Predictions of a model fitted to DFT for known or invented materials

With ML-HSE06+D3, we obtain for GaPd₂O₇ [I4̄m2] an estimated band gap of 0.00 eV. With ML-r2SCAN+rVV10, we obtain for the lanthanum phosphate (001) (monazite type)–gold(111) interface (remark: this method failed a lab check) an ideal work of separation of 0.55 J/m^2. With ML-r2SCAN, we obtain for GdTa₇O₁₉ [P6̄c2] an ion-clamped dielectric constant of 5.04. With ML-r2SCAN with HSE06 band edges, we obtain for a Mg substitutional on Ga (MgGa) in gallium(III) oxide [C2/m] (remark: further charges may be stable) a (-1/0) acceptor level above the valence band of 1.18 eV. Calculations on C₃₁H₂₆Ge₂O₄S₂ [P1] with ML-HSE06 yield an estimated band gap of 3.51 eV. Calculations on AgCuAl₂S₄ [I4̄2m] (at 300 K) with ML-r2SCAN yield a phonon thermal conductivity of the isotopically pure crystal of 3.3 W m⁻¹ K⁻¹. With ML-HSE06, we obtain for ZnPO₃ [C2/m] an estimated band gap of 5.39 eV. With ML-r2SCAN+rVV10, we obtain for a (001) slab of As₃TeS₆ [Pm] a γ_surf of 0.19 J/m^2. With ML-HSE06, we obtain for AlC₆As [P6₃mc] an estimated band gap of 3.12 eV. Calculations on amorphous Te70Nb24As6 oxide with ML-r2SCAN+rVV10 (remark: a learned potential made the glass) yield a modulus of elasticity of 53 GPa. With ML-r2SCAN with hybrid band edges, we obtain for a-Ga₂O₃ on indium antimonide (remark: a learned potential made the glass; this method failed a lab check) a conduction band offset (Ga₂O₃ relative to InSb) of 1.04 eV. Calculations on Y₃Ru₂Ga [Cmmm] with ML-r2SCAN yield a plasma energy of 4.51 eV. Calculations on glassy 67TeO₂-26TiO₂-7SiO₂ (mol%) with ML-r2SCAN+rVV10 (remark: a learned potential made the glass) yield a density of 4.96 g/cm3. Calculations on BeCd3Ge2O8 [Pnnm] with ML-r2SCAN yield a me* of 0.31 m₀. Calculations on glassy Si₀.₉₅Ta₀.₀₅O₁.₁₂N₀.₆₀₃ with an ML model of a learned potential yield a density of 2.91 g/cm3. Calculations on glassy Hf₀.₇₄Al₀.₂₆O₀.₇₄₈N₀.₇₄₈ with ML-r2SCAN+rVV10 (remark: a learned potential made the glass) yield an energy of formation from the elements of -2.58 eV atom⁻¹. Calculations on a vacancy on the Ba sublattice (VBa) in BaMgGe [Pnma] with ML-r2SCAN with HSE06 band edges (remark: further charges may be stable) yield a (-1/0) acceptor level above the valence band of 0.00 eV. With ML-PBEsol, we obtain for YMnBrSe [P4/nmm] an estimated band gap of 0.00 eV. Calculations on a vacancy on the S sublattice (VS) in Li₂Ti₆S₁₃ [C2/m] (in the growth that favours it most) with ML-r2SCAN with HSE06 band edges (remark: further charges may be stable) yield a formation energy with the Fermi level at midgap of 0.41 eV. Calculations on Na₃GdO₃ [P4₃2₁2] with ML-r2SCAN yield an ion-clamped dielectric constant of 3.18. Calculations on glassy 48.7La₂O₃-19.3Y₂O₃-31.9SiO₂ (mol%) with ML-r2SCAN (remark: a learned potential made the glass) yield an estimated E_gap (incl. tail states) of 4.13 eV. With ML-r2SCAN, we obtain for melilite-type Ca₂ZnGe₂O₇ (remark: without LO-TO splitting) a highest optical phonon frequency at Γ of 852 cm-1. Calculations on Ba₆Sr₃Cu₂Ge₇ [P3̄] with ML-PBEsol yield a ρ(300 K) of 190 uOhm cm. Calculations on UIr2P2 [P-3m1] with ML-r2SCAN yield an estimated band gap of 0.00 eV.